Output of a DFT surrogate (not first-principles results)

formula & space group & system & functional & remark & result \\
\hline
Sr$_2$YTaO$_6$ (strontium yttrium tantalate) & #14 & nitrogen replacing oxygen, in the growth that favours it most & ML-r2SCAN with HSE06 band edges & further charges may be stable & E$_{form}$ (E$_F$ at midgap) 1.52 eV \\
Ba$_5$Se$_4$S & #71 & nitrogen replacing sulfur, in the growth that favours it most & ML-r2SCAN+rVV10 with HSE06 band edges & further charges may be stable & E$_{form}$ (E$_F$ at midgap) 1.59 eV \\
HfO$_2$ (hafnium(IV) oxide) & #14 & chromium replacing hafnium, in the growth that favours it most & ML-r2SCAN with HSE06 band edges & further charges may be stable & E$_{form}$ (E$_F$ at midgap) 0.83 eV \\
Hg2CdTe2S & Cmc21 & interstitial Na & an ML model of the study of a defect (r2SCAN+rVV10, against HSE06's band edges) & further charges may be stable & E$_{form}$ (mid-gap Fermi level, growth conditions favoring the defect) 0.24 eV \\